Within ML-r2SCAN shifted to the HSE06 gap, Zn2SO6H2 (space group P2_1/c) is found to have a Abbe number of 72.
Within ML-r2SCAN+rVV10 shifted to the HSE06 gap, C3H9Li2NO7S (space group P-1) is found to have a Abbe number of 74.
Within ML-r2SCAN shifted to the HSE06 gap, ordered Rb0.8Na0.2F (space group R-3m) is found to have a Abbe number of 90.
Hg5H4LiNO3S (space group P-6m2) was studied in ML-r2SCAN+rVV10 shifted to the HSE06 gap, where its Abbe number equals 10.
BiBaF5 (space group C2/c) was studied in ML-r2SCAN shifted to the HSE06 gap, where its Abbe number equals 44.
Within ML-r2SCAN shifted to the HSE06 gap, Ga2Nd2SrO7 (space group P2_1/c) is found to have a Abbe number of 44.
Within ML-r2SCAN+rVV10 shifted to the HSE06 gap, Fr2TlCa2Cl7 (space group I4/mmm) is found to have a Abbe number of 38.
Within ML-r2SCAN+rVV10 shifted to the HSE06 gap, CeKCl5 (space group C2/c) is found to have a Abbe number of 9.